Machine-learning estimates, not calculations

Task: estimate the surrogate HSE result for interstitial Co next to interstitial Li in 4H-SiC [P63mc].
Answer: binding energy (positive if they attract) (Co_i(+2) + Li_i(+1) → Co_i–Li_i(+3)) -0.63 eV

Q: What does ML-estimated HSE give for a H–C defect pair (H_i–C_i) in sphalerite-type cadmium(II) telluride?
A: The binding energy (positive if they attract) (between neutral defects) is 1.01 eV.

Task: estimate the ML-HSE result for Ba on Zr's site next to Fe on Zr's site in monoclinic ZrO2 [P21/c].
Answer: binding energy (positive if they attract) (Ba_Zr(-1) + Fe_Zr(-1) → Ba_Zr–Fe_Zr(-2)) 0.82 eV

Task: estimate the ML-estimated HSE result for a defect pair of a vanadium interstitial and Zr incorporated on the Ga sublattice in wurtzite gallium mononitride [P6_3mc, #186].
Answer: binding energy (positive if they attract) (between neutral defects) 0.63 eV

Q: What does ML-predicted HSE give for S on P's site next to interstitial Na in zinc-blende GaP [F-43m]?
A: The binding energy (positive if they attract) (S_P(+1) + Na_i(+1) + 2 e⁻ → S_P–Na_i(0)) is -0.04 eV.

Task: estimate the surrogate HSE result for a defect pair of a vanadium interstitial and Ag incorporated on the Sn sublattice in cassiterite (tin(IV) oxide) (remark: shallow levels aren't counted).
Answer: transition level above valence band (+2/+1) 0.28 eV

Q: What does ML-estimated HSE give for Se on S's site next to interstitial S in 2H-MoS2 [P63/mmc] (remark: shallow levels aren't counted)?
A: The transition level above valence band (0/-2) is 1.36 eV.

Q: What does surrogate r²SCAN give for vanadium migration by the interstitial mechanism in Y2O3 [Ia-3] (bixbyite, charge +3)?
A: The migration barrier is 1.96 eV.

Task: estimate the ML-predicted r²SCAN result for interstitial N diffusion in wurtzite beryllium monoxide (singly positive).
Answer: migration barrier 1.75 eV

Q: What does surrogate HSE give for a vacancy–Br defect pair (VLa–BrO) in A-type lanthanum(III) oxide (remark: shallow levels aren't counted)?
A: The transition level below conduction band (+2/0) is 4.24 eV.

Q: What does ML-estimated HSE give for a Cl–Sc defect pair (Cl_i–Sc_Al) in wurtzite aluminium nitride [P6_3mc, #186]?
A: The binding energy (positive if they attract) (Sc_Al(0) + Cl_i(+1) → Sc_Al–Cl_i(+1)) is 0.43 eV.

Q: What does estimated HSE give for a Zn–Mg defect pair (ZnIn–MgGa) in CuAu-I ordered In0.5Ga0.5As (an ordered alloy) (remark: shallow levels aren't counted)?
A: The transition level above valence band (0/-1) is 0.04 eV.

Task: estimate the ML-predicted HSE result for a Ge–Ba defect pair (GeLa–BaLa) in rhombohedral perovskite lanthanum aluminum oxide.
Answer: binding energy (positive if they attract) (Ba_La(-1) + Ge_La(+1) → Ba_La–Ge_La(0)) 0.38 eV

Q: What does estimated HSE give for a Te–Pd defect pair (TeSi–PdSi) in diamond cubic elemental silicon [Fd-3m, #227] (remark: shallow levels aren't counted)?
A: The transition level above valence band (+2/+1) is 0.25 eV.

Q: What does estimated r²SCAN give for the Re–vacancy pair moving on the Mg sublattice in rocksalt magnesium monoxide (triply positive)?
A: The migration barrier is 3.62 eV.

Q: What does ML-estimated HSE give for a Pd–H defect pair (PdC–HC) in carbon (C) [Fd-3m, #227] (remark: shallow levels aren't counted)?
A: The transition level above valence band (0/-1) is 1.99 eV.

Q: What does estimated HSE give for a Sr–B defect pair (SrSi–BSi) in alpha-quartz silicon(IV) oxide [P3_221, #154] (remark: shallow levels aren't counted)?
A: The transition level above valence band (0/-1) is 2.49 eV.

Q: What does surrogate HSE give for a Te–Ge defect pair (TeAs–GeGa) in zincblende gallium monoarsenide [F-43m, #216]?
A: The binding energy (positive if they attract) (between neutral defects) is -0.1 eV.

Q: What does ML-estimated HSE give for a vacancy–Ba defect pair (VHf–BaHf) in monoclinic hafnium dioxide (remark: shallow levels aren't counted)?
A: The transition level above valence band (0/-2) is 1.79 eV.

Task: estimate the ML-predicted HSE result for N on S's site next to Sc on W's site in 2H-WS2 [P63/mmc].
Answer: binding energy (positive if they attract) (N_S(-1) + Sc_W(-1) → N_S–Sc_W(-2)) -0.15 eV

Q: What does ML-estimated HSE give for Ca on Al's site next to interstitial Mn in alpha-Al2O3 [R-3c]?
A: The binding energy (positive if they attract) (Fermi level at the conduction band's bottom) is 0.03 eV.

Q: What does ML-HSE give for Ar migration by the interstitial mechanism in HfSiO4 [I41/amd] (zircon-type, charge 0)?
A: The migration barrier is 0.13 eV.

Task: estimate the ML-estimated HSE result for an O–Y defect pair (O_i–Y_Ge) in zincblende Si0.5Ge0.5 (an ordered alloy).
Answer: binding energy (positive if they attract) (Y_Ge(+1) + O_i(0) → Y_Ge–O_i(+1)) 0.99 eV

Task: estimate the estimated HSE result for a W–Ag defect pair (WB–AgB) in c-boron nitride.
Answer: binding energy (positive if they attract) (Ag_B(-2) + W_B(+1) → Ag_B–W_B(-1)) 1.83 eV